Learned estimates of DFT results for known or invented materials (not simulated directly).

[ML-hybrid DFT (HSE06)] trigonal PuCaNaCl6 in P-31c, (0001) surface plane, from the bulk band edges: ionization potential = 7.53 eV
[ML-hybrid DFT (HSE06)] Sr2HfTe2S2 in I4/mmm, (100) surface, from the bulk band edges: ionization potential = 4.94 eV
[ML-DFT (r2SCAN)] CaAg2S2 in P-3m1, (10-11) surface, from the bulk band edges: ionization potential = 4.90 eV
[ML-hybrid DFT (HSE06)] rhombohedral Cu2MgSi6O15 in R3m, (0001) surface plane, from the bulk band edges: ionization potential = 7.78 eV
[ML-r2SCAN+rVV10] Ba(OH)Cl in Pnma, (100) surface, from the bulk band edges: ionization potential = 6.39 eV
[ML-hybrid DFT (HSE06)] cubic Ga6Mn4O12Te in I-43m, (211) surface plane, from the bulk band edges: ionization potential = 6.98 eV
[ML-hybrid DFT (HSE06)] monoclinic SnCa4N4 in P21/c, (10-1) surface plane, from the bulk band edges: ionization potential = 3.97 eV
[ML-DFT (r2SCAN)] monoclinic MgHgO2 in C2/m, (010) surface plane, from the bulk band edges: ionization potential = 5.72 eV